Surrogate-model predictions

Formula & Symmetry & Case & Theory & Result \\
\hline
ordered Hf$_{0.5}$Zr$_{0.5}$O$_{2}$ & Pc, no. 7 & fluorine–nitrogen complex (F$_{i}$–N$_{O}$), ordered alloy phase & ML-estimated HSE06 & E$_{b}$ (N$_{O}^{4+}$ + F$_{i}^{0}$ -> (N$_{O}$–F$_{i}$)$^{4+}$, positive if bound) 1.99 eV \\
anatase TiO$_{2}$ & - & nitrogen–gallium complex (N$_{O}$–Ga$_{Ti}$) & surrogate HSE06 & E$_{b}$ (n-type limit, E$_{F}$ = E$_{c}$, positive if bound) 0 eV \\
InP & - & interstitial vanadium complexed with interstitial hydrogen & ML-HSE06 & E$_{b}$ (H$_{i}^{1+}$ + vanadium$_{i}^{1+}$ -> (H$_{i}$–vanadium$_{i}$)$^{2+}$, positive if bound) 0.58 eV \\
4H-SiC & P6$_{3}$mc, no. 186 & magnesium–hafnium complex (Mg$_{Si}$–Hf$_{Si}$) & ML-predicted HSE06 & E$_{b}$ (E$_{F}$ = E$_{v}$ + E$_{g}$/2, positive if bound) 0.1 eV \\
C & Fd-3m & N on C's site next to interstitial Ni & ML-predicted HSE06 & E$_{b}$ (N$_{C}^{0}$ + Ni$_{i}^{0}$ -> (N$_{C}$–Ni$_{i}$)$^{0}$, positive if bound) 2.05 eV \\
MgO & - & manganese–vacancy complex (Mn$_{i}$–Va$_{O}$) & estimated HSE06 & E$_{b}$ (neutral pair from neutral constituents, positive if bound) 1.05 eV \\
wurtzite AlN & P63mc & Sn on Al's site next to interstitial Ni & ML-estimated HSE06 & E$_{b}$ (E$_{F}$ = E$_{v}$ + E$_{g}$/2, positive if bound) 0.28 eV \\
HfO$_{2}$ & Pca2$_{1}$, no. 29 & tungsten–tantalum complex (W$_{Hf}$–Ta$_{Hf}$) & ML-HSE06 & E$_{b}$ (Ta$_{Hf}^{4-}$ + W$_{Hf}^{4-}$ -> (Ta$_{Hf}$–W$_{Hf}$)$^{8-}$, positive if bound) -1.08 eV \\
beta-Si$_{3}$N$_{4}$ & - & lithium–phosphorus complex (Li$_{i}$–P$_{Si}$) & surrogate HSE06 & E$_{b}$ (neutral pair from neutral constituents, positive if bound) 3.55 eV \\
GaAs & - & hafnium–gallium complex (Hf$_{Ga}$–Ga$_{As}$) & estimated HSE06 & E$_{b}$ (Ga$_{As}^{2-}$ + Hf$_{Ga}^{1+}$ -> (Ga$_{As}$–Hf$_{Ga}$)$^{1-}$, positive if bound) 0.91 eV \\
Si & - & nitrogen–lithium complex (N$_{i}$–Li$_{i}$) & estimated HSE06 & E$_{b}$ (neutral pair from neutral constituents, positive if bound) 1.66 eV \\
rutile SnO2 & P42/mnm & Mg on Sn's site next to Zr on Sn's site & ML-HSE06 & E$_{b}$ (Mg$_{Sn}^{0}$ + Zr$_{Sn}^{0}$ -> (Mg$_{Sn}$–Zr$_{Sn}$)$^{0}$, positive if bound) 0.56 eV \\
rhombohedral LaAlO3 & R-3c & Mn on La's site next to a vacancy of O & ML-HSE06 & E$_{b}$ (Mn$_{La}^{1-}$ + Va$_{O}^{1+}$ -> (Mn$_{La}$–Va$_{O}$)$^{0}$, positive if bound) 0.56 eV \\
InGaZnO4 & P2/m & Ta on Zn's site next to interstitial Li, an ordered alloy & ML-predicted HSE06 & E$_{b}$ (neutral pair from neutral constituents, positive if bound) -0.25 eV \\
alpha-BeO & - & lithium–chlorine complex (Li$_{Be}$–Cl$_{O}$) & ML-estimated HSE06 & E$_{b}$ (E$_{F}$ = E$_{v}$ + E$_{g}$/2, positive if bound) 1.18 eV \\
α-quartz SiO$_{2}$ & P3$_{2}$21, no. 154 & sodium–potassium complex (Na$_{i}$–K$_{Si}$) & ML-HSE06 & E$_{b}$ (neutral pair from neutral constituents, positive if bound) 7.69 eV \\
BN & F-43m & Zn on B's site next to interstitial Be & surrogate HSE06 & E$_{b}$ (E$_{F}$ = E$_{v}$ + E$_{g}$/2, positive if bound) 2.52 eV \\
monoclinic ZrO$_{2}$ & - & vacancy–tin complex (Va$_{O}$–Sn$_{Zr}$) & ML-estimated HSE06 & E$_{b}$ (neutral pair from neutral constituents, positive if bound) 1.98 eV \\
α-Al$_{2}$O$_{3}$ & - & sodium–chlorine complex (Na$_{Al}$–Cl$_{O}$) & surrogate HSE06 & E$_{b}$ (p-type limit, E$_{F}$ = E$_{v}$, positive if bound) 0.75 eV \\
2H-MoS$_{2}$ & P6$_{3}$/mmc, no. 194 & tungsten–tantalum complex (W$_{Mo}$–Ta$_{Mo}$) & ML-predicted HSE06 & E$_{b}$ (neutral pair from neutral constituents, positive if bound) -0.13 eV \\
cubic Y$_{2}$O$_{3}$ & - & oxygen–boron complex (O$_{i}$–B$_{Y}$) & ML-HSE06 & E$_{b}$ (B$_{Y}^{1+}$ + O$_{i}^{1+}$ -> (B$_{Y}$–O$_{i}$)$^{2+}$, positive if bound) 1.09 eV \\
c-In$_{2}$O$_{3}$ & - & iron–tungsten complex (Fe$_{i}$–W$_{In}$) & surrogate HSE06 & E$_{b}$ (W$_{In}^{3+}$ + Fe$_{i}^{1+}$ -> (W$_{In}$–Fe$_{i}$)$^{4+}$, positive if bound) -1.23 eV \\
CuAu-I ordered In$_{0.5}$Ga$_{0.5}$As & - & silicon–antimony complex (Si$_{As}$–Sb$_{Ga}$), ordered alloy phase & ML-estimated HSE06 & E$_{b}$ (Sb$_{Ga}^{2+}$ + Si$_{As}^{1-}$ -> (Sb$_{Ga}$–Si$_{As}$)$^{1+}$, positive if bound) 0.89 eV \\
zinc-blende ZnS & F-43m & Sn on Zn's site next to interstitial Na & ML-predicted HSE06 & E$_{b}$ (Sn$_{Zn}^{0}$ + Na$_{i}^{1+}$ -> (Sn$_{Zn}$–Na$_{i}$)$^{1+}$, positive if bound) 0.3 eV \\